Estimates from a network trained on simulations for known or invented materials

| formula | symmetry | case | functional | remark | result |
|---|---|---|---|---|---|
| In<sub>4</sub>(Y<sub>2</sub>S<sub>6</sub>)<sub>3</sub> | C2, no. 5 | - | ML-r2SCAN+rVV10 | - | bulk modulus 57 GPa |
| amorphous Ga84Y16 oxynitride with 9% N | - | - | ML-HSE06 hybrid DFT | a learned potential made the glass | predicted gap with tail states 3.82 eV |
| Sc<sub>3</sub>Ti<sub>4</sub>WRu<sub>4</sub>Os<sub>4</sub> | Fm-3m, no. 225 | - | ML-r2SCAN meta-GGA | - | predicted band gap 0.00 eV |
| La<sub>2</sub>ScAu<sub>3</sub>Ge<sub>4</sub> | I4mm, no. 107 | - | ML-r2SCAN meta-GGA | - | bulk modulus 94 GPa |
| V<sub>2</sub>TeSe<sub>3</sub> | Pm, no. 6 | - | ML-r2SCAN+rVV10 | - | shear modulus 20.8 GPa |
| NFe<sub>5</sub>(0001) surface | P6/mmm, no. 191 | - | ML-RPBE | - | adsorption energy of O by RPBE -0.60 eV |
| rubidium pertechnetate | I-4, no. 82 | Mo substituting for Tc, defect formation energy minimized over growth conditions | ML-r2SCAN with HSE06 band edges | further charges may be stable | formation energy with Fermi level in mid gap 1.81 eV |
| Mg-terminated KMgF<sub>3</sub>(001) with an AgMg(110) overlayer | - | - | ML-r2SCAN+rVV10 with HSE06 band edges | - | electron barrier 3.17 eV |
| GaAs0.5625Sb0.4375/In0.375Al0.625P on ZnSe(001) | - | - | ML-HSE06+SOC | this method failed a lab check | hole barrier from the first layer into the second 1.42 eV |
| Pb<sub>3</sub>Tc/HfO<sub>2</sub> interface, interfacial oxygen 4.5 nm⁻² | - | - | ML-r2SCAN meta-GGA | a learned potential made the glass | unrelaxed work of separation 1.91 J/m² |
| film of monoclinic NbAs<sub>2</sub>(20-1) on β-Ba<sub>2</sub>TiO<sub>4</sub>(001) | - | - | ML-r2SCAN+rVV10 | this method failed a lab check | work of separation 0.68 J/m² |
| amorphous Ge17Sb15Se48Te20 | - | - | ML-r2SCAN+rVV10 | a learned potential made the glass | density 4.87 g/cm³ |
| Pr<sub>3</sub>WO<sub>6</sub>(YO<sub>3</sub>) | P6<sub>3</sub>, no. 173 | neutral Pr monovacancy, Pr-rich | ML-r2SCAN meta-GGA | - | formation energy 12.91 eV |
| Sr<sub>2</sub>O<sub>3</sub>(111) surface | Fdd2, no. 43 | - | ML-r2SCAN+U | - | surface energy 0.67 J/m2 |
| hexagonal close-packed elemental sodium | - | single ruthenium impurity atom | ML-r2SCAN meta-GGA | - | heat of solution from its element 1.78 eV |
| a-Lu<sub>2</sub>O<sub>3</sub>-HfO<sub>2</sub>-Ta<sub>2</sub>O<sub>5</sub> (34.8 mol% Lu<sub>2</sub>O<sub>3</sub> and 16.7 mol% Ta<sub>2</sub>O<sub>5</sub>, balance HfO<sub>2</sub>) | - | - | ML-r2SCAN with HSE06's shift | a learned potential made the glass; this method failed a lab check | predicted Tauc gap 5.05 eV |
| Mo9Ge | I41/a | - | ML-r2SCAN meta-GGA | - | predicted band gap 0.00 eV |
| K<sub>2</sub>Pd<sub>2</sub>Sn(110) surface | Immm, no. 71 | - | ML-r2SCAN+rVV10 | - | surface energy 0.48 J/m2 |
| NaCl-type ThGe(100) contact on cubic GaAs(100) | - | - | ML-r2SCAN+rVV10 with HSE06 band edges | this method failed a lab check | electron barrier 1.00 eV |
| KSr<sub>4</sub>SiS<sub>4</sub>(122) surface | Pban, no. 50 | - | ML-r2SCAN meta-GGA | - | ionization energy 2.88 eV |
| lead sulphide | Fm-3m, no. 225 | Ho substituting for Pb | ML-HSE06 hybrid DFT | further charges may be stable; 4f levels left out | transition level above valence band (+1/0) 0.79 eV |
| Li3Ho5In3Mo18S32 | R-3 | - | ML-r2SCAN meta-GGA | - | formation energy -1.16 eV/atom |
| Cs<sub>5</sub>BiMo<sub>4</sub>O<sub>16</sub> | C2/c, no. 15 | antisite Mo on the Bi sublattice | ML-HSE06 hybrid DFT | further charges may be stable | transition level above valence band (+1/0) 2.72 eV |
| In<sub>5</sub>Se(101) surface | P4/mmm, no. 123 | - | ML-r2SCAN meta-GGA | - | work function 3.95 eV |
| magnesium tellurite(001) surface | Pnma, no. 62 | - | ML-r2SCAN+U+rVV10 | - | surface energy 0.55 J/m2 |
| NiCl<sub>2</sub>O<sub>8</sub> (2L) | - | - | ML-r2SCAN+rVV10 | this method failed a lab check | work of separation 0.186 J/m² |
| Sc2TiSnO6 | Cmcm | Sc migration by the vacancy mechanism, charge: 3, path: the easiest | ML-HSE06 on a learned potential's paths | - | migration barrier 1.81 eV |
| Be<sub>2</sub>Ge | P4/nmm, no. 129 | - | ML-HSE06 hybrid DFT | - | predicted band gap 0.00 eV |
| SiO<sub>2</sub>/HfO<sub>2</sub> (amorphous, oxide dipole layer with Sr/Cs = 75/25) | - | - | ML-r2SCAN meta-GGA | a learned potential made the glass; this method failed a lab check; the HfO2 is largely crystalline | threshold shift -1.440 V |
| a-Ta<sub>2</sub>O<sub>5</sub>-TeO<sub>2</sub>-Ga<sub>2</sub>O<sub>3</sub> (33.3 mol% TeO<sub>2</sub> and 14.2 mol% Ga<sub>2</sub>O<sub>3</sub>, balance Ta<sub>2</sub>O<sub>5</sub>) | - | - | ML-r2SCAN+rVV10 | a learned potential made the glass | density 6.72 g/cm³ |
| a-ZnO-SnO<sub>2</sub>-HfO<sub>2</sub> (22 mol% SnO<sub>2</sub> and 12 mol% HfO<sub>2</sub>, balance ZnO) | - | - | ML-r2SCAN+rVV10 | a learned potential made the glass | density 6.54 g/cm³ |
| Mg<sub>3</sub>Si<sub>2</sub>PdO<sub>7</sub>F<sub>2</sub> | Pm, no. 6 | vanadium substituting for Mg | ML-HSE06 hybrid DFT | further charges may be stable | transition level above valence band (+1/0) 2.05 eV |